ML estimates for possibly hypothetical materials

Formula & Method & Remark & Result \\
\hline
cadmium diphosphide (100)/cubic zinc sulfide (100) stack & ML-r2SCAN+rVV10 with HSE06 band edges & - & hole barrier from CdP$_2$ into ZnS 0.84 eV \\
SrMg$_2$Bi$_2$(10-11)/InGaP$_2$(100) [zincblende (110)] stack & ML-r2SCAN+rVV10 with HSE06 band edges & - & hole barrier from SrMg$_2$Bi$_2$ into InGaP$_2$ 1.02 eV \\
indium monoselenide (0001) (P6$_3$/mmc)/cubic zinc sulfide (110) stack & ML-r2SCAN+rVV10 with HSE06 band edges & - & hole barrier from InSe into ZnS 1.04 eV \\
F-43m GaP(110) on P4mm BaTiO3(110) & ML-r2SCAN+rVV10 with HSE06 band edges & - & hole barrier from GaP into BaTiO$_3$ 3.07 eV \\
magnesium aluminate (100)/lanthanum copper oxyselenide (102) stack & ML-r2SCAN+rVV10 with HSE06 band edges & - & hole barrier from MgAl$_2$O$_4$ into LaCuOSe -3.75 eV \\
cadmium telluride (110)/RbTbSe$_2$(10-11) stack & ML-r2SCAN+rVV10 with HSE06 band edges & 4f levels left out & hole barrier from CdTe into RbTbSe$_2$ 0.43 eV \\
CsAgO(100)/barium hydride (001) stack & ML-r2SCAN+rVV10 with HSE06 band edges & - & hole barrier from CsAgO into BaH$_2$ -0.10 eV \\
calcium fluoride (110)/barium stannate (100) stack, coincidence cell 3 & ML-r2SCAN+rVV10 with HSE06 band edges & - & hole barrier from CaF$_2$ into BaSnO$_3$ -2.72 eV \\
C2/c Y2GeO5(20-1) on F-43m CdTe(111)B & ML-r2SCAN+rVV10 with HSE06 band edges & - & hole barrier from Y$_2$GeO$_5$ into CdTe -2.70 eV \\
Pmc21 InGaN2(100) [wurtzite (11-20)] on C2/m Ga4GeO8(001) & ML-r2SCAN+rVV10 with HSE06 band edges & - & hole barrier from InGaN$_2$ into Ga$_4$GeO$_8$ 1.77 eV \\
Pnma Na2S5(011) on C2/c Y2MoO6(100) & ML-r2SCAN+rVV10 with HSE06 band edges & - & hole barrier from Na$_2$S$_5$ into Y$_2$MoO$_6$ 1.38 eV \\
MgBe$_2$N$_2$(0001)/cubic carbon(111) stack, coincidence cell 2 & ML-r2SCAN+rVV10 with HSE06 band edges & - & hole barrier from MgBe$_2$N$_2$ into C -0.78 eV \\
P42/mnm SnO2(101) on Fm-3m PrN(100) & ML-r2SCAN+rVV10 with HSE06 band edges & 4f levels left out & hole barrier from SnO$_2$ into PrN -2.64 eV \\
scandium niobate (110)/indium oxide (110) stack & ML-r2SCAN+rVV10 with HSE06 band edges & - & hole barrier from ScNbO$_4$ into In$_2$O$_3$ -0.23 eV \\
zinc-blende boron nitride (110)/cubic strontium zirconate (110) stack & ML-r2SCAN+rVV10 with HSE06 band edges & - & hole barrier from BN into SrZrO$_3$ 1.16 eV \\
magnesium orthosilicate (101)/antimony telluride (0001) stack & ML-r2SCAN+rVV10 with HSE06 band edges & - & hole barrier from Mg$_2$SiO$_4$ into Sb$_2$Te$_3$ -1.83 eV \\
Ba$_2$TiSi$_2$O$_8$(110)/hexagonal silicon nitride (10-10) stack & ML-r2SCAN+rVV10 with HSE06 band edges & - & hole barrier from Ba$_2$TiSi$_2$O$_8$ into Si$_3$N$_4$ -2.08 eV \\
Pnma BaCl2(101) on Fm-3m ZrO2(111) & ML-r2SCAN+rVV10 with HSE06 band edges & - & hole barrier from BaCl$_2$ into ZrO$_2$ -0.31 eV \\
lithium fluoride (100)/strontium hafnate (101) stack, coincidence cell 2 & ML-r2SCAN+rVV10 with HSE06 band edges & - & hole barrier from LiF into SrHfO$_3$ -3.18 eV \\
yttrium fluoride (111)/xenon(110) stack & ML-r2SCAN+rVV10 with HSE06 band edges & - & hole barrier from YF$_3$ into Xe -2.46 eV \\
indium phosphide (110)/OsAl$_2$(001) stack & ML-r2SCAN+rVV10 with HSE06 band edges & - & hole barrier from InP into OsAl$_2$ -0.28 eV \\
trigonal silica(10-10)/silver hexafluorotantalate (102) stack, coincidence cell 3 & ML-r2SCAN+rVV10 with HSE06 band edges & - & hole barrier from SiO$_2$ into AgTaF$_6$ -1.89 eV \\
iron diselenide (010)/dysprosium oxytelluride (103) stack & ML-r2SCAN+rVV10 with HSE06 band edges & 4f levels left out & hole barrier from FeSe$_2$ into Dy$_2$O$_2$Te -0.11 eV \\
barium zincate (01-12)/Cu$_3$AsS$_4$(010) stack & ML-r2SCAN+rVV10 with HSE06 band edges & - & hole barrier from BaZnO$_2$ into Cu$_3$AsS$_4$ -1.51 eV \\